Machine-learning estimates, not calculations

{"compound": "alpha-quartz SiO2", "space_group": "P3221", "system": "Cd on Si's site next to interstitial Li", "method": "ML-estimated HSE06", "binding energy for E_F pinned at the conduction band's bottom [eV]": 0.7}
{"compound": "wurtzite AlN", "system": "Y-on-Al substitution adjacent to the Mn_i defect", "method": "ML-estimated HSE06", "charge-conserving binding energy for Y_Al(0) + Mn_i(+4) → Y_Al–Mn_i(+4) [eV]": 0.2}
{"compound": "SiC", "system": "Ti(i) in charge state +3, 3C", "method": "surrogate r2SCAN", "energy barrier for diffusion (excluding formation) [eV]": 2.79}
{"compound": "c-Si", "system": "Ag_Si-Ni_i complex", "method": "ML-estimated HSE06", "charge-conserving binding energy for Ag_Si(+1) + Ni_i(0) → Ag_Si–Ni_i(+1) [eV]": 0.84}
{"compound": "InGaZnO4", "space_group": "P2/m", "system": "Te(i)^+2, ordered crystalline", "method": "ML-predicted r2SCAN", "rate-limiting migration barrier [eV]": 1.18}
{"compound": "θ-Al2O3", "system": "tungsten in place of one aluminum atom next to an extra, interstitial hydrogen atom", "method": "ML-predicted HSE06", "reaction energy gain for W_Al(-1) + H_i(-1) → W_Al–H_i(-2) [eV]": 0.25}
{"compound": "monoclinic ZrO2", "system": "Ta on Zr's site next to interstitial Na", "method": "ML-predicted HSE06", "association energy for Ta_Zr(0) + Na_i(0) → Ta_Zr–Na_i(0) [eV]": 0.33}
{"compound": "bixbyite In2O3", "system": "N occupying one O site and Se substituting for O on neighbouring sites", "method": "estimated HSE06", "remark": "shallow levels aren't counted", "+5/+4 level, VBM-referenced [eV]": 0.43}
{"compound": "wurtzite ZnO", "system": "S on the O sublattice as a nearest neighbour of the O-on-Zn substitution", "method": "surrogate HSE06", "binding energy in the neutral charge state [eV]": 1.73}
{"compound": "HfO2", "space_group": "Pca21", "system": "complex of Al on the Hf site and P in place of one Hf atom", "method": "ML-HSE06", "stabilization energy of the pair in Al_Hf(+1) + P_Hf(+1) → Al_Hf–P_Hf(+2) [eV]": 0.72}
{"compound": "ZnTe", "system": "Sc on the Zn site paired with a Zn vacancy with charge -1, zinc-blende", "method": "estimated r2SCAN", "energy barrier for diffusion (excluding formation) [eV]": 1.34}
{"compound": "β-Ga2O3", "system": "one Ta atom in place of a host Ga atom paired with C substituting for O at nearest-neighbour distance", "method": "surrogate HSE06", "remark": "shallow levels aren't counted", "transition level below conduction band (+6/+2) [eV]": 2.51}
{"compound": "wurtzite GaN", "system": "vacancy on the N sublattice and a single Sr atom replacing Ga side by side", "method": "surrogate HSE06", "binding energy (positive if they attract) (Fermi level at mid-gap) [eV]": 1.68}
{"compound": "CdTe", "system": "interstitial Mn atoms [+1], zinc-blende", "method": "ML-predicted r2SCAN", "migration barrier [eV]": 0.49}
{"compound": "rhombohedral LaAlO3", "space_group": "R-3c", "system": "Ti on Al's site next to a vacancy of O", "method": "surrogate HSE06", "binding energy (positive if they attract) (Ti_Al(+1) + v_O(+1) → Ti_Al–v_O(+2)) [eV]": -0.06}